Estimated by a model fitted to DFT

Within ML-predicted HSE06, a complex of the C_Hf substitutional defect and the P-on-O substitution at nearest-neighbour separation in monoclinic HfO2 (P21/c) (remark: shallow levels aren't counted) is found to have a thermodynamic -1/-3 level above the valence band of 4.66 eV.